ML estimates for materials that may not exist (not simulated directly):

| Crystal | Space group | Functional | SOC-induced valence-band spin splitting [meV] |
|---|---|---|---|
| Pa2BaRb2O7 | I4/mmm, tetragonal | ML-r2SCAN + SOC | 0.0 |
| AlZnLiF6 | P-31c, trigonal | ML-r2SCAN + SOC | 0.0 |
| YLiO2 | P4/nmm, tetragonal | ML-r2SCAN + SOC | 0.0 |
| Pu2ScRb3S6 | C2/m, monoclinic | ML-r2SCAN + SOC | 0.0 |